Surrogate-model predictions for real and hypothetical materials (not simulated directly).

[ML-r2SCAN+rVV10 with HSE06 band edges] SrO₂(001)/hexagonal MoTe₂(0001) stack: barrier height for holes going from the film to the substrate = -1.02 eV
[ML-r2SCAN meta-GGA] TiF2 in I41/a: clamped-ion permittivity ε_∞ computed with the r2SCAN functional = 3.61
[ML-r2SCAN+rVV10] Pbcm PbO(100) on Fm-3m ThO2(110) (remark: this method failed a lab check): ideal work of separation = 0.49 J m⁻²
[ML-r2SCAN meta-GGA] amorphous SiO₂/HfO₂ with a mixed-oxide dipole layer (75% V, 25% B) (remark: a learned potential made the glass; this method failed a lab check; the HfO2 is largely crystalline): change in threshold voltage = -0.206 V